Surrogate-model predictions

Al (001)/scheelite-structured CaMoO₄ (001) stack by ML-estimated r2SCAN+rVV10 (remark: this method failed a lab check: a work of adhesion's change between two substrates) -> ideal work of separation (W_sep) 0.9 J/m²